formula & space group & case & method & remark & result \\
\hline
AlN$_{3}$Ti$_{2}$ & P$\bar{3}$m1 & - & ML-DFT-r2SCAN & - & predicted E$_{gap}$ 0.00 eV \\
(TeO$_{2}$)$_{0.907}$(Al$_{2}$O$_{3}$)$_{0.06}$(Y$_{2}$O$_{3}$)$_{0.033}$ glass & - & - & ML-DFT-r2SCAN & a learned potential made the glass & per-atom formation energy -1.71 eV per atom \\
Bi2GeS5 & Cmc21 & - & ML-r²SCAN+rVV10 & - & predicted E$_{gap}$ 1.46 eV \\
film of orthorhombic Ca$_{2}$Sn(101) on orthorhombic MgSiN$_{2}$(120) & - & - & ML-r²SCAN+rVV10 & this method failed a lab check & work of separation (WoS) 1.86 J m-2 \\
amorphous Ge22Si22Ga3Se53 & - & - & ML-DFT-HSE06 & a learned potential made the glass & predicted gap without tail states 2.16 eV \\
HfMnNa$_{2}$O$_{4}$ & P2/m & - & ML-r²SCAN+U & - & average electron effective mass 0.74 m_0 \\
HfGeO4 & I41/amd & - & ML-DFT-r2SCAN & - & valence-band hole effective mass 2.73 m_0 \\
NbTa3C4 & Pm-3m & (110) surface & ML-DFT-r2SCAN & - & work function φ 3.61 eV \\